# Surrogate-model predictions for known or invented materials

* non-crystalline GeO2-ZnO (molar ratio 66:34): ML-r2SCAN+rVV10 (remark: a learned potential made the glass) elastic modulus 67 GPa